Machine-learning estimates, not calculations

Fm-3m TiC(100)/Cmcm Pd3S(111) interface by ML-predicted r2SCAN+rVV10 → ideal work of separation 2.4 J m⁻²
I-42d AgInS2(101) on R-3m NaYS2(0001) by ML-predicted r2SCAN+rVV10 → ideal work of separation 0.43 J m⁻²
R-3m KLaO2(10-14)/Pnma BaI2(100) interface by ML-predicted r2SCAN+rVV10 → ideal work of separation 0.33 J m⁻²
R-3c NaNO3(10-11)/P21 HfZrO4(102) [ferroelectric hafnia (210)] interface by ML-predicted r2SCAN+rVV10 → ideal work of separation 0.95 J m⁻²
P-3m1 La2O2Se(0001)/Pmn21 Cu2ZnSiS4(010) interface by ML-predicted r2SCAN+rVV10 → ideal work of separation 0.6 J m⁻²
Pm-3m NiAl(110) on I4/mmm Sr2ZnN2(001) by ML-predicted r2SCAN+rVV10 (remark: this method failed a lab check: work of separation) → ideal work of separation 0.99 J m⁻²
P4/mmm CoPt(001)/R-3m Sr2NI(10-14) interface by ML-predicted r2SCAN+rVV10 (remark: this method failed a lab check: work of separation) → ideal work of separation 1.19 J m⁻²
Pm-3m NbIr3(100)/P-3m1 SrMg2As2(0001) interface by ML-predicted r2SCAN+rVV10 (remark: this method failed a lab check: work of separation) → ideal work of separation 2.51 J m⁻²